Estimated by a model fitted to DFT

ML-r2SCAN+rVV10 gives a hexagonal PbI₂(0001)/hexagonal Sc₂O₂S(0001) junction a work per unit area to separate the interface into two free surfaces of 0.22 J/m2.
ML-r2SCAN+rVV10 gives a fcc Cu(100)/orthorhombic NiSi(001) junction a work per unit area to separate the interface into two free surfaces of 3.2 J/m2.
ML-r2SCAN+rVV10 predicts that a fluorite-type HgF₂(111)/tetragonal Sr₄P₂O(110) junction has a work per unit area to separate the interface into two free surfaces of 2.33 J/m2.
ML-r2SCAN+rVV10 gives Ti(0001) on MgF2(101) (rutile structure) (remark: this method failed a lab check: a work of adhesion's change between two substrates) a reversible work per unit area to separate the interface into two free surfaces of 1.16 J/m2.
ML-r2SCAN+rVV10 predicts that an orthorhombic Ta₅B₆(010)/cubic AlAs(100) junction (remark: this method failed a lab check: work of separation) has a work per unit area to separate the interface into two free surfaces of 1.91 J/m2.
ML-r2SCAN+rVV10 predicts that a hexagonal WC(101̄0)/body-centered tetragonal In(110) junction has a work per unit area to separate the interface into two free surfaces of 2.14 J/m2.
ML-r2SCAN+rVV10 predicts that P213 PtAl(100) on C2/c LiTa3O8(110) (remark: this method failed a lab check: work of separation) has a work per unit area to separate the interface into two free surfaces of 0.85 J/m2.
ML-r2SCAN+rVV10 gives a TaN(112̄0) [P6̄m2]/tetragonal MgF₂(100) junction (remark: this method failed a lab check: work of separation) a work per unit area to separate the interface into two free surfaces of 0.73 J/m2.
ML-r2SCAN+rVV10 gives Pmmn CuTe(001) on R3m Ga3PO7(11-20) (remark: this method failed a lab check: work of separation) a work per unit area to separate the interface into two free surfaces of 0.26 J/m2.
ML-r2SCAN+rVV10 predicts that a tetragonal TiH₂(101)/orthorhombic Y₄C₅(010) junction has a work per unit area to separate the interface into two free surfaces of 2.3 J/m2.
ML-r2SCAN+rVV10 gives a bcc Na(100)/antifluorite K₂Te(111) junction (remark: this method failed a lab check: work of separation) a work per unit area to separate the interface into two free surfaces of 0.23 J/m2.
ML-r2SCAN+rVV10 predicts that a CsCl-type NdZn(111)/orthorhombic BeSiN₂(010) junction (remark: this method failed a lab check: work of separation) has a work per unit area to separate the interface into two free surfaces of 2.11 J/m2.
ML-r2SCAN+rVV10 gives a fluorite-type NiSi₂(110)/bcc Cr(110) junction a work per unit area to separate the interface into two free surfaces of 3.74 J/m2.
ML-r2SCAN+rVV10 predicts that a tetragonal CdSiAs₂(101)/tetragonal CuInSe₂(101) junction has a work per unit area to separate the interface into two free surfaces of 0.54 J/m2.
ML-r2SCAN+rVV10 gives a rhombohedral SrCN₂(011̄2)/pyrochlore La₂Zr₂O₇(110) junction a work per unit area to separate the interface into two free surfaces of 0.88 J/m2.
ML-r2SCAN+rVV10 gives I41/amd Sn(110) on P63/mmc Co(10-10) a work per unit area to separate the interface into two free surfaces of 2.83 J/m2.
ML-r2SCAN+rVV10 predicts that a tetragonal AlInP₂(100) [zincblende (110)]/PbFCl-type CaHBr(001) junction has a work per unit area to separate the interface into two free surfaces of 0.25 J/m2.
ML-r2SCAN+rVV10 gives an orthorhombic BaAg₂(011)/fcc Au(110) junction a work per unit area to separate the interface into two free surfaces of 2.01 J/m2.
ML-r2SCAN+rVV10 predicts that a hcp Tl(0001)/trigonal Sc₂C(0001) junction has a work per unit area to separate the interface into two free surfaces of 1.96 J/m2.
ML-r2SCAN+rVV10 gives a cubic PdCu₃(111)/monoclinic Te₂O₅(001) junction (remark: this method failed a lab check: work of separation) a work per unit area to separate the interface into two free surfaces of 1.22 J/m2.
ML-r2SCAN+rVV10 predicts that a rhombohedral ZrCl₂(0001)/trigonal Pr₂O₃(0001) junction has a work per unit area to separate the interface into two free surfaces of 0.26 J/m2.
ML-r2SCAN+rVV10 gives an AlB2-type YSi₂(101̄0)/hexagonal MoN(101̄0) junction a work per unit area to separate the interface into two free surfaces of 2.69 J/m2.
ML-r2SCAN+rVV10 gives a hexagonal Hf(101̄1)/CrB-type TaB(010) junction a work per unit area to separate the interface into two free surfaces of 5.14 J/m2.
ML-r2SCAN+rVV10 gives a hexagonal NbN(101̄0)/orthorhombic PtSi(011) junction a work per unit area to separate the interface into two free surfaces of 1.64 J/m2.
ML-r2SCAN+rVV10 gives I-42d CuAlS2(110) on Pm-3m BaSnO3(110) a work per unit area to separate the interface into two free surfaces of 1.57 J/m2.
ML-r2SCAN+rVV10 predicts that an orthorhombic RbO(001)/tetragonal Ba₃In₂O₆(001) junction has a work per unit area to separate the interface into two free surfaces of 0.27 J/m2.
ML-r2SCAN+rVV10 predicts that an orthorhombic Sc₂Te₃(001)/cubic Rb₂Se(110) junction has a work per unit area to separate the interface into two free surfaces of 0.61 J/m2.
ML-r2SCAN+rVV10 gives Fd-3m LaNi2(110) on P63/mmc Ti(10-11) a work per unit area to separate the interface into two free surfaces of 3.56 J/m2.
ML-r2SCAN+rVV10 gives P63/mmc MoSe2(0001) on P-3m1 HfSe2(0001) a work per unit area to separate the interface into two free surfaces of 0.29 J/m2.
ML-r2SCAN+rVV10 gives a hexagonal MnBi(101̄0)/monoclinic As₂S₃(010) junction (remark: this method failed a lab check: work of separation) a work per unit area to separate the interface into two free surfaces of 0.83 J/m2.
ML-r2SCAN+rVV10 gives an orthorhombic NiSi(111)/orthorhombic Zn₂SnO₄(001) [spinel (100)] junction (remark: this method failed a lab check: work of separation) a work per unit area to separate the interface into two free surfaces of 1.98 J/m2.
ML-r2SCAN+rVV10 predicts that a tetragonal Rb₂HgO₂(001)/antiperovskite Na₃OCl(100) junction has a work per unit area to separate the interface into two free surfaces of 0.38 J/m2.